Machine-learning estimates, not calculations

With estimated HSE, we obtain for F at the O position neighboring Cl at an interstitial site in α-aluminum(III) oxide a binding energy (positive if they attract) (Fermi level at mid-gap) of 0.76 eV.
With ML-predicted HSE, we obtain for P on Si's site next to interstitial Na in 4H-SiC (space group P63mc) a binding energy (positive if they attract) (between neutral defects) of 0.29 eV.
With ML-estimated HSE, we obtain for As on Hf's site next to S on O's site in HfO2 (space group Pca21) a binding energy (positive if they attract) (As_Hf(+1) + S_O(+4) → As_Hf–S_O(+5)) of 0.97 eV.
With ML-estimated HSE, we obtain for Ni on a lattice site neighboring Pt on a lattice site in alpha-germanium a binding energy (positive if they attract) (Ni_Ge(0) + Pt_Ge(-1) → Ni_Ge–Pt_Ge(-1)) of 0.86 eV.
With surrogate HSE, we obtain for As at the Ga position neighboring a N-site vacancy in α-gallium mononitride a binding energy (positive if they attract) (As_Ga(+2) + v_N(+1) → As_Ga–v_N(+3)) of -0.56 eV.
With ML-predicted HSE, we obtain for Cd on a lattice site neighboring Cl at an interstitial site in diamond cubic elemental silicon a binding energy (positive if they attract) (Cd_Si(-1) + Cl_i(+1) → Cd_Si–Cl_i(0)) of 1.14 eV.
With surrogate HSE, we obtain for a native Ga interstitial neighboring Li at an interstitial site in β-gallium sesquioxide a binding energy (positive if they attract) (between neutral defects) of -0.02 eV.